crystal & space group & functional & result \\
\hline
ZrTiIn2Sb2O12 & Cc & ML-hybrid DFT (HSE06) & electronic permittivity 4.3 \\
ordered AlSe0.75S0.25 & P63mc & ML-hybrid DFT (HSE06) & electronic permittivity 5.7 \\
CoYLa2O7 & P6322 & ML-hybrid DFT (HSE06) & electronic permittivity 5.5 \\
Mo2Ag2Ni6Ti5O24 & Aea2 & ML-DFT (r2SCAN) & electronic permittivity by r2SCAN 7.0 \\
CdGa10O16 & R3m & ML-hybrid DFT (HSE06) & electronic permittivity 3.7 \\
BaSi4O4 & I4/mcm & ML-hybrid DFT (HSE06) & electronic permittivity 4.8 \\
AlLaPO & R-3m & ML-hybrid DFT (HSE06) & electronic permittivity 7.4 \\
LuCd2AgO4 & I-42m & ML-DFT (r2SCAN) & electronic permittivity 5.1 \\
In2ScY9N12 & C2 & ML-DFT (r2SCAN) & electronic permittivity 8 \\
PaKO3 & Pm-3m & ML-DFT (r2SCAN) & electronic permittivity by r2SCAN 4.0 \\
Li2GeN2 & P21/c & ML-r2SCANh & electronic permittivity 4.3 \\
MnCu6Y4S10 & I-4m2 & ML-r2SCAN and r2SCAN+rVV10 & electronic permittivity 8.0 \\
Na2PuO3 & C2/c & ML-r2SCAN+U and PBEsol+U & electronic permittivity 4.2 \\
HfK4O4 & P-1 & ML-DFT (r2SCAN) & electronic permittivity by r2SCAN 2.6 \\
BaAl2S4 & Cc & ML-r2SCANh & electronic permittivity 4.1 \\
β-AlNaO2 & - & ML-hybrid DFT (HSE06) & electronic permittivity 2.4 \\
Hg3InAl3Te3As4 & P-1 & ML-DFT (r2SCAN) & electronic permittivity by r2SCAN 11 \\
CsBN3 & P-1 & ML-hybrid DFT (HSE06) & electronic permittivity 3.2 \\
MgAgTl2Br5 & Cmc21 & ML-hybrid DFT (HSE06) & electronic permittivity 4.2 \\
UMgPb2O6 & P21/c & ML-DFT (r2SCAN) & electronic permittivity by r2SCAN 5.5 \\
Na2ZnBr4 & P21 & ML-hybrid DFT (HSE06) & electronic permittivity 2.9 \\
Al2AgNaS4 & Pc & ML-r2SCAN and r2SCAN+rVV10 & electronic permittivity 4.4 \\
GaMgYS4 & Imma & ML-hybrid DFT (HSE06) & electronic permittivity 5.5 \\
InAgSSe & I212121 & ML-hybrid DFT (HSE06) & electronic permittivity 6.4 \\
UGaRbBr6 & C2/m & ML-hybrid DFT (HSE06) & electronic permittivity 3.4 \\
CdAs2 & Pa-3 & ML-hybrid DFT (HSE06) & electronic permittivity 13 \\
K6Zr2O7 & P-1 & ML-DFT (r2SCAN) & electronic permittivity by r2SCAN 2.7 \\
Y3Tm2Al5O15 & P21/c & ML-hybrid DFT (HSE06) & electronic permittivity 3.4 \\
GaSr2BaO4F & I4/mcm & ML-hybrid DFT (HSE06) & electronic permittivity 3.3 \\
O & C2221 & ML-r2SCAN and r2SCAN+rVV10 & electronic permittivity 2.9 \\
Ti12Na2O25 & P1 & ML-hybrid DFT (HSE06) & electronic permittivity 4.4 \\
ordered BaTe0.2S0.8 & R-3m & ML-DFT (r2SCAN) & electronic permittivity by r2SCAN 4.7 \\